ML estimates:

With ML-r²SCAN+rVV10, we obtain for ML BiOCl on an Ir(110) electrode a Wad (unrelaxed) of 0.78 J/m^2. With ML-r²SCAN+rVV10, we obtain for ML WSi₂N₄ on a NbSe₂ electrode a Wad (unrelaxed) of 0.31 J/m^2. With ML-r²SCAN+rVV10, we obtain for monolayer WS2 on Cr(110) a Wad (unrelaxed) of 1.73 J/m^2. Calculations on monolayer ZrSe2 on NbS2 with ML-r²SCAN+rVV10 yield a Wad (unrelaxed) of 0.27 J/m^2. With ML-r²SCAN+rVV10, we obtain for ML WSSe (S side down) on a Cu(111) electrode a Wad (unrelaxed) of 0.84 J/m^2. With ML-r²SCAN+rVV10, we obtain for monolayer SnO on Al(110) a Wad (unrelaxed) of 0.63 J/m^2. With ML-r²SCAN+rVV10, we obtain for ML MoSi₂N₄ on a NbN(100) electrode a Wad (unrelaxed) of 0.66 J/m^2. Calculations on ML ZrSe₂ on a W(110) electrode with ML-r²SCAN+rVV10 yield a Wad (unrelaxed) of 1.82 J/m^2. With ML-r²SCAN+rVV10, we obtain for ML PtTe₂ on an IrTe₂ electrode a Wad (unrelaxed) of 0.53 J/m^2. Calculations on ML arsenene on an Ag(110) electrode with ML-r²SCAN+rVV10 yield a Wad (unrelaxed) of 0.84 J/m^2. With ML-r²SCAN+rVV10, we obtain for monolayer PdS2 on CuZn(110) a Wad (unrelaxed) of 1.00 J/m^2. With ML-r²SCAN+rVV10, we obtain for monolayer PbI2 on ZrSiSe a Wad (unrelaxed) of 0.21 J/m^2. With ML-r²SCAN+rVV10, we obtain for ML PdSe₂ on a ZrN(100) electrode a Wad (unrelaxed) of 3.03 J/m^2. With ML-r²SCAN+rVV10, we obtain for ML GeS on an Y(0001) electrode a Wad (unrelaxed) of 4.75 J/m^2. With ML-r²SCAN+rVV10, we obtain for monolayer MoS2 on NiTe2 a Wad (unrelaxed) of 0.30 J/m^2. Calculations on monolayer ZrSe3 on Pd(111) with ML-r²SCAN+rVV10 yield a Wad (unrelaxed) of 1.84 J/m^2. Calculations on ML ZrNCl on a Ti₃C₂Cl₂ electrode with ML-r²SCAN+rVV10 yield a Wad (unrelaxed) of 0.23 J/m^2. With ML-r²SCAN+rVV10, we obtain for ML α-In₂Se₃ (tetrahedral In down) on a TiS₂ electrode a Wad (unrelaxed) of 0.24 J/m^2. With ML-r²SCAN+rVV10, we obtain for ML HfS₂ on a Tl(101̄0) electrode a Wad (unrelaxed) of 0.50 J/m^2. Calculations on monolayer PtS2 on WSi2(110) with ML-r²SCAN+rVV10 yield a Wad (unrelaxed) of 1.43 J/m^2. With ML-r²SCAN+rVV10, we obtain for monolayer SnS on TiS2 a Wad (unrelaxed) of 0.40 J/m^2. Calculations on ML phosphorene on a Ru(101̄0) electrode with ML-r²SCAN+rVV10 yield a Wad (unrelaxed) of 5.21 J/m^2. Calculations on ML GeSe on a ZrSiTe electrode with ML-r²SCAN+rVV10 yield a Wad (unrelaxed) of 0.33 J/m^2. Calculations on ML PtTe₂ on a CoSi₂(110) electrode with ML-r²SCAN+rVV10 yield a Wad (unrelaxed) of 1.15 J/m^2.